(101)-oriented YHf3Zr4C2N7 surface (Cm)
functional: an ML model of the study of adsorption in HSE06+D4 (starting from r²SCAN's structures)
HSE06+D4 adsorption energy of sulfur: -1.54 eV

amorphous Co42Fe22B21Nb15
functional: ML-r2SCAN
remark: a learned potential made the glass
ΔE_form: -0.03 eV atom⁻¹

YON2 (P-4)
functional: ML-r²SCAN+rVV10
remark: without LO-TO splitting
highest-frequency Γ mode without LO–TO splitting: 1936 cm⁻¹

Cu2Ag2Zn3 (R-3m)
functional: ML-r2SCAN
ωp: 8.49 eV

orthorhombic Cu2GeTe3(010)/orthorhombic Ge2ON2(010)
functional: ML-r²SCAN+rVV10 with HSE06 band edges
remark: this method failed a lab check
n-type Schottky barrier height: 2.23 eV

stack of two VGa2Te3 monolayers
functional: ML-r²SCAN+rVV10
remark: this method failed a lab check
work of adhesion (Wad): 0.271 J m-2

(011)-oriented BaLuCuTe2Se surface (Cmcm)
functional: ML-r²SCAN+rVV10
IP: 4.92 eV

Pd2AlZn3 intermetallic (P4/mmm)
functional: ML-r2SCAN
modulus of elasticity in shear: 43.9 GPa

Si0.34375Ge0.65625/Si0.03125Ge0.96875 on Si0.5625Ge0.4375(110)
functional: ML-HSE06+SOC
remark: this method failed a lab check
conduction band lineup (Si0.03125Ge0.96875 measured from Si0.34375Ge0.65625): 0.04 eV

TcAu2Tl5 intermetallic (I4/mcm)
functional: ML-r2SCAN
bulk elastic modulus: 52 GPa

Ca3Zn2As4 (calcium zinc arsenide) (C2/m), As/Zn site exchange, charge: 0
functional: ML-r²SCAN+rVV10
formation energy of a pair of neighbouring anti-site defects: 2.53 eV

orthorhombic KAs(001)/ferroelectric orthorhombic ZrO2(110) junction
functional: ML-r²SCAN+rVV10
remark: this method failed a lab check
ideal work of separation (W_sep): 0.72 J m-2

La16HfTi20Zn2N39 (C2/m)
functional: ML-r2SCAN
bulk elastic modulus: 185 GPa

Co(0001)/Mo2N(101) (anti-anatase structure) stack
functional: ML-r²SCAN+rVV10
remark: this method failed a lab check
separation work: 3.68 J m-2

Pd3ScS4 (Pm-3n), (111) surface
functional: ML-r2SCAN
surface energy per unit area: 0.70 J m-2

SrNpSbO6 (P312)
functional: ML-r2SCAN
remark: without LO-TO splitting
highest-frequency Γ mode without LO–TO splitting: 665 cm⁻¹